Task: estimate the ML-r2SCAN meta-GGA result for monoclinic Pd3Pt3Cu2 (space group C2/m, No. 12).
Answer: estimated energy gap 0.00 eV

Q: What does ML-HSE06 hybrid DFT give for Co on Hf's site in HfZr3O8 (space group I-42m) (remark: further charges may be stable)?
A: The (0/+) level relative to the valence band maximum is 0.92 eV.

Q: What does ML-r2SCAN meta-GGA give for tetragonal SrRhPdSn2 (space group P4/nmm, No. 129)?
A: The modulus of elasticity in shear is 28.3 GPa.

Q: What does ML-r2SCAN meta-GGA give for a (1 1 0) slab of tetragonal TiW2Pt2 (space group P4/mmm, No. 123)?
A: The E_surf is 2.42 J m-2.

Task: estimate the ML-r²SCAN+rVV10 with HSE06 band edges result for a cubic InAs (111)A/cubic PbSe (110) stack.
Answer: VBO (film − the substrate) 0.08 eV

Q: What does ML-r²SCAN with HSE06 band edges give for As_P in orthorhombic IrPTe (space group Pbca, No. 61) (growth conditions most conducive to defect formation) (remark: further charges may be stable)?
A: The formation energy for E_F in the middle of the band gap is 0.11 eV.

Q: What does ML-r2SCAN meta-GGA give for Al2Zn6B (space group Fm-3m)?
A: The modulus of elasticity in shear is 26.0 GPa.

Q: What does ML-r²SCAN and HSE06 give for monoclinic Ca7CuSi2O12 (space group C2, No. 5)?
A: The high-frequency dielectric constant is 3.16.